Estimates for ideal, clean interfaces

When DyH₂ (111) [Fm3̄m] on top of CoF₂ (100) [P4₂/mnm] is calculated with estimated r2SCAN+rVV10 (remark: this method failed a lab check: work of separation), the interface separation energy is 2.06 J m⁻².